Estimates from a network trained on simulations.

ML-r2SCAN+D4 gives TbBiTe₃ (R3m) a bulk modulus B_0 of 27.5 GPa. ML-DFT-HSE06 predicts that IrAs₃O₉ (Fd3̄m) has an optical dielectric constant of 4.22. ML-DFT-r2SCAN gives KV2F6 (Fm-3m) a shear modulus of 34.6 GPa. ML-r2SCAN+rVV10 predicts that GeSbTe₃ (R3̄) (temperature: 300) has an average lattice thermal conductivity κ_L at 300 K without isotope scattering (Boltzmann transport equation, r2SCAN) of 1.70 W/(m·K).